Properties predicted by machine learning for real and hypothetical materials.

* cubic Ta(100) on tetragonal YSi2(001): ML-r2SCAN+rVV10 (remark: this method failed a lab check) work of separation 4.16 J/m^2
* P0.73Si0.27Ox glass: ML-r2SCAN (remark: a learned potential made the glass) low-frequency dielectric constant 4.71
* Sr2InSbTe5 (space group Pnma): ML-r2SCAN+rVV10 (remark: without LO-TO splitting) top zone-centre optical mode 189 cm⁻¹
* La2Au3Al4Sn (space group P-4m2), (001) surface: ML-RPBE RPBE-calculated adsorption energy E_ads for CO -0.90 eV